Machine-learning estimates, not calculations

Within estimated r²SCAN+rVV10, Fm-3m ScSb(100) on I4/mmm Hf3Te2(001) is found to have an ideal work of separation of 0.34 J/m^2.
Within estimated r²SCAN+rVV10, the gold(001)/VSi-terminated trivanadium silicide (001) (A15 type) interface (remark: this method has passed no lab check, and failed one on pairs that react) is found to have an ideal work of separation of 3.33 J/m^2.
Within estimated r²SCAN+rVV10, Pd(001) on ReB2(11−20) (rhenium diboride structure) (remark: this method has passed no lab check, and failed one on pairs that react) is found to have an ideal work of separation of 4.65 J/m^2.
Sr(111) on NaTaO3(120) (orthorhombic perovskite structure) was studied in estimated r²SCAN+rVV10 (remark: this method failed a lab check: a work of adhesion's change between two substrates), where its ideal work of separation equals 1.14 J/m^2.
rhombohedral RbLuSe2(10-14)/α-Mg3Sb2(0001) was studied in estimated r²SCAN+rVV10, where its ideal work of separation equals 0.76 J/m^2.
Within estimated r²SCAN+rVV10, hexagonal aluminum diboride (10-12)/tetragonal Y2BiO2(101) is found to have an ideal work of separation of 1.45 J/m^2.
Pmmn Cu3Sn(001) on P42/mnm MoO2(100) was studied in estimated r²SCAN+rVV10, where its ideal work of separation equals 0.65 J/m^2.
Within estimated r²SCAN+rVV10, I41/amd YSi2(001) on Ibam SiS2(010) (remark: this method failed a lab check: work of separation) is found to have an ideal work of separation of 0.35 J/m^2.
Within estimated r²SCAN+rVV10, kagome CoSn(10-10)/tetragonal Sr2Nb5O9(001) is found to have an ideal work of separation of 1.53 J/m^2.
Within estimated r²SCAN+rVV10, antifluorite diiridium phosphide (111)/orthorhombic Ba2ZnBi2(110) (remark: this method failed a lab check: work of separation) is found to have an ideal work of separation of 1.65 J/m^2.
P63/mcm Hf5Ge3(0001) on Fm-3m InTe(111) was studied in estimated r²SCAN+rVV10, where its ideal work of separation equals 2.92 J/m^2.
orthorhombic Y4C5(010)/hexagonal cobalt(0001) was studied in estimated r²SCAN+rVV10, where its ideal work of separation equals 3.21 J/m^2.